monoclinic Pr2SiO4Te; ML-r²SCAN; conduction-band effective mass 1.92 m_0
K2LiAsF6 in P-3; ML-r²SCAN; conduction-band effective mass 2.62 m_0
PdK2 in Fm-3m, no. 225; ML-r²SCAN+rVV10; conduction-band effective mass 0.49 m_0
Ba3U4O12 in C2/m; ML-r²SCAN+U; conduction-band effective mass 6.6 m_0
Np3NaRb4O12 in Im-3m, no. 229; ML-r²SCAN; conduction-band effective mass 4.0 m_0
GaCl4 in Cmmm, no. 65; ML-r²SCAN+rVV10; conduction-band effective mass 3.6 m_0
MnBi2CaO6 in R-3, no. 148; ML-r²SCAN+U; conduction-band effective mass 1.37 m_0
ScBiSb3As3O12 in C2/c; ML-r²SCAN; conduction-band effective mass 1.12 m_0
Ni4Bi3O10 in P-1, no. 2; ML-r²SCAN; conduction-band effective mass 2.63 m_0
HC(NH2)2GeAt3 in Amm2; ML-r²SCAN; conduction-band effective mass 0.29 m_0
AlNaCs2H6 in Fm-3m, no. 225; ML-r²SCAN; conduction-band effective mass 0.39 m_0
Ba12SbAs6P in C2/m; ML-r²SCAN+rVV10; conduction-band effective mass 0.43 m_0
VTa2Ba3ClO10 in Cc, no. 9; ML-r²SCAN; conduction-band effective mass 1.92 m_0
Mg10Ta10Fe5S24O16 in C2/c; ML-r²SCAN+U; conduction-band effective mass 5.6 m_0
C6H5AgN2O2S in P2_12_12_1, no. 19; ML-r²SCAN+rVV10; conduction-band effective mass 6.1 m_0
Ni2InSeS2 in P1; ML-r²SCAN; conduction-band effective mass 2.05 m_0
GaLiICl3 in P-1, no. 2; ML-r²SCAN+rVV10; conduction-band effective mass 0.80 m_0
Al2Ba3P4 in C2/c, no. 15; ML-r²SCAN; conduction-band effective mass 0.84 m_0
NaK3Cl4 in R3m, no. 160; ML-r²SCAN+rVV10; conduction-band effective mass 0.48 m_0
CdPO3 in P-1, no. 2; ML-r²SCAN; conduction-band effective mass 0.73 m_0
MgBRhO4 in P4_122, no. 91; ML-r²SCAN; conduction-band effective mass 1.83 m_0
Y4TeS5 in C2/m, no. 12; ML-r²SCAN+rVV10; conduction-band effective mass 0.39 m_0
SrCu6HgIn6O14 in R-3; ML-r²SCAN; conduction-band effective mass 0.44 m_0
NNa5GaAlP2O9 in P2_1/c, no. 14; ML-r²SCAN; conduction-band effective mass 0.51 m_0